Task: estimate the ML model of a learned potential result for amorphous Ti44La38Ga18 oxide.
Answer: mass per unit volume 5.2 g/cc

Q: What does ML-r2SCAN+rVV10 give for calcium sulfide (100) deposited on beryllium aluminate (010) (remark: this method failed a lab check)?
A: The ideal work of separation is 0.9 J/m2.